Learned estimates of DFT results for real and hypothetical materials.

ML-r²SCAN gives AlBSbH3O7 (space group P-1) an electron effective mass m* of 0.59 m_0.
ML-r²SCAN gives BaW on amorphous HfO2 (remark: a learned potential made the glass; this method failed a lab check) an effective work function (EWF) of 3.28 eV.
ML-r2SCAN+rVV10 predicts that a-(ZnO)₀.₄₃₁(In₂O₃)₀.₂₀₃(MgO)₀.₂₆₁(Y₂O₃)₀.₁₀₅ (remark: a learned potential made the glass) has a tensile modulus of 106 GPa.
ML-HSE06 on a learned potential's paths gives K migration by the vacancy mechanism in KHgF3 (space group Pm-3m) (charge: 1, path: the easiest) a migration energy ΔE_m of 0.59 eV.